These calculated values have been blurred a little, so none is exact

approximate HSE06 gives a pair made of Be at the Ga position and the Ga vacancy in GaAs (gallium monoarsenide) (remark: Be_Ga–v_Ga(0) can rearrange into a lower defect; the host may rearrange around Be_Ga–v_Ga(0); Be_Ga–v_Ga can rearrange into a lower defect) a transition level ε(0/1-) measured from the VBM of 0.55 eV.

approximate HSE06 predicts that a pair made of F at the O position and F at the O position in rhombohedral lanthanum aluminium oxide in R-3c, no. 167 has a complex binding energy for neutral pair from neutral constituents (positive means attraction) of 0.15 eV.

approximate r²SCAN predicts that Li interstitial migration in BN (boron nitride) in F-43m, no. 216 (zinc-blende, 1+ charge state) has an energy barrier for three-dimensional migration of 2.52 eV.

approximate HSE06 gives a pair made of C at the Si position and Hf at the Si position in α-quartz silicon(IV) oxide (remark: C_Si–Hf_Si can rearrange into a lower defect) a complex binding energy for neutral pair from neutral constituents (positive means attraction) of -0.03 eV.

approximate HSE06 gives a pair made of Cl at the S position and the S vacancy in 2H-tungsten(IV) sulfide in P63/mmc, no. 194 a complex binding energy for Cl_{S}• + V_{S}× ⇌ (Cl_{S}-V_{S})• (positive means attraction) of 0.07 eV.

approximate HSE06 predicts that a pair made of a substitutional Ge dopant and a substitutional Zn dopant in Si (elemental silicon) has a complex binding energy for Ge_{Si}× + Zn_{Si}• ⇌ (Ge_{Si}-Zn_{Si})• (positive means attraction) of 0.26 eV.

approximate HSE06 gives Sn on In's site next to Sn on In's site in bixbyite In2O3 in Ia-3 a complex binding energy for Fermi energy at mid-gap (positive means attraction) of -0.57 eV.

approximate HSE06 predicts that a pair made of Li at the Zn position and the Se vacancy in ZnSe (zinc monoselenide) has a complex binding energy for Li_{Zn}′ + V_{Se}× ⇌ (Li_{Zn}-V_{Se})′ (positive means attraction) of 0.49 eV.

approximate HSE06 predicts that N on O's site next to Si on Sc's site in cubic Sc2O3 in Ia-3 has a transition level ε(3+/2+) measured from the VBM of 1.75 eV.

approximate HSE06 predicts that Ca on Zr's site next to N on O's site in monoclinic ZrO2 in P21/c (remark: the host may rearrange around Ca_Zr(0); the host may rearrange around N_O(+3)) has a complex binding energy for Ca_{Zr}× + N_{O}••• ⇌ (Ca_{Zr}-N_{O})••• (positive means attraction) of 2.52 eV.

approximate r²SCAN predicts that Na interstitial migration in C (carbon) in Fd-3m, no. 227 (diamond-cubic, 1+ charge state) has an energy barrier for three-dimensional migration of 1.8 eV.

approximate HSE06 predicts that O on P's site next to a vacancy of In in zinc-blende InP in F-43m (remark: O_P–v_In can rearrange into a lower defect; v_In can rearrange into a lower defect) has a complex binding energy for O_{P}• + V_{In}′′′ ⇌ (O_{P}-V_{In})′′ (positive means attraction) of 1.84 eV.

approximate r²SCAN predicts that Ru interstitial migration in SnO2 (tin(IV) oxide) in P42/mnm, no. 136 (rutile, 2+ charge state) (remark: At the highest saddle the closed shell isn't the lowest electronic state; If the spin changes on the way, to 2 unpaired electrons, the barrier in r2SCAN could be as low as 1.88 eV) has an energy barrier for three-dimensional migration of 3.19 eV.

approximate HSE06 predicts that a pair made of Y at the Al position and Y at the Al position in AlN (aluminium nitride) has a transition level ε(0/1-) measured from the VBM of 5.73 eV.

approximate r²SCAN gives Si-vacancy-assisted migration of Si-site S in SiC (carborundum) in F-43m, no. 216 (3C, 1+ charge state, unpaired electrons: 1) an energy barrier for three-dimensional migration of 5.55 eV.

approximate HSE06 gives O interstitial migration in MoS2 (moly disulfide) in P63/mmc, no. 194 (bulk 2H, neutral charge state) a ΔEm for migration in the (0 0 1) plane of 1.92 eV.

approximate HSE06 predicts that a pair made of Hf at the La position and the La vacancy in hexagonal lanthanum sesquioxide has a transition level ε(1+/0) measured from the VBM of 0.92 eV.

approximate r²SCAN predicts that Ni-vacancy-assisted migration of Ni-site Mg in NiSi2 (nickel disilicide) in Fm-3m, no. 225 (fluorite-type) (remark: In r2SCAN the search met a form with two or more host atoms on other elements' sites, 2.6 eV under the path's top; The r2SCAN search in 96 sites also met a path whose top is at only about 3.5 eV) has an energy barrier for three-dimensional migration of 4.42 eV.

approximate HSE06 gives a pair made of F at the O position and N at the O position in m-hafnium(IV) oxide (remark: at or just beyond a band edge in HSE06) a transition level ε(1-/2-) measured down from the CBM of 0.56 eV.

approximate HSE06 gives N at the O position in ZnO (zinc monoxide) a transition level ε(0/1-) measured from the VBM of 1.25 eV.

approximate HSE06 predicts that O interstitial migration in Si3N4 (trisilicon tetranitride) in P63/m, no. 176 (β-phase, 2- charge state) has a migration barrier along [0 0 1] of 0.01 eV.

approximate HSE06 gives a pair made of La at the Hf position and N at the O position in HfZrO4 (hafnium zirconate) in Pc, no. 7 (modeled as an ordered alloy) a complex binding energy for La_{Hf}′ + N_{O}••• ⇌ (La_{Hf}-N_{O})•• (positive means attraction) of 0.25 eV.

approximate HSE06 predicts that a pair made of Mo at the W position and the W vacancy in 2H-tungsten(IV) selenide in P63/mmc, no. 194 has a complex binding energy for Mo_{W}× + V_{W}′′ ⇌ (Mo_{W}-V_{W})′′ (positive means attraction) of -0.45 eV.

approximate HSE06 predicts that a pair made of a substitutional B dopant and a substitutional N dopant in Ge (germanium) has a transition level ε(3-/4-) measured from the VBM of 0.77 eV.

approximate HSE06 gives Cr interstitial migration in MgO (magnesium monoxide) (1+ charge state, unpaired electrons: 5) an energy barrier for three-dimensional migration of 0.49 eV.

approximate r²SCAN predicts that W interstitial migration in TiO2 (titanium(IV) oxide) in I41/amd, no. 141 (anatase, 4+ charge state) has an energy barrier for three-dimensional migration of 1.76 eV.

approximate HSE06 predicts that O interstitial migration in AlAs (aluminium arsenide) (2- charge state) has an energy barrier for three-dimensional migration of 2.31 eV.

approximate HSE06 gives C on O's site next to interstitial H in α-Al2O3 in R-3c a complex binding energy for C_{O}× + H_{i}• ⇌ (C_{O}-H_{i})• (positive means attraction) of 1.16 eV.

approximate HSE06 predicts that Sb on Ge's site next to Sb on Ge's site in rutile GeO2 in P42/mnm has a complex binding energy for Sb_{Ge}• + Sb_{Ge}• ⇌ (Sb_{Ge}-Sb_{Ge})•• (positive means attraction) of -0.58 eV.

approximate r²SCAN gives Co interstitial migration in SiGe in F-43m, no. 216 (ordered zinc-blende, neutral charge state, unpaired electrons: 1) (remark: The lowest form's or the saddle's largest moves, in the smaller cell and then in HSE06, add up to over 0.8 Å, so HSE06's value is less sure; In HSE06 the form with 3 unpaired electrons is 0.11 eV lower, and its own barrier is 0.89 eV) an energy barrier for three-dimensional migration of 0.24 eV.

approximate HSE06 predicts that a pair made of Fe at the Ga position and Sn at the Ga position in monoclinic gallium sesquioxide has a complex binding energy for neutral pair from neutral constituents (positive means attraction) of 0.85 eV.

approximate HSE06 predicts that a pair made of As at the N position and O at the N position in GaN (gallium mononitride) has a transition level ε(2+/1+) measured down from the CBM of 2.71 eV.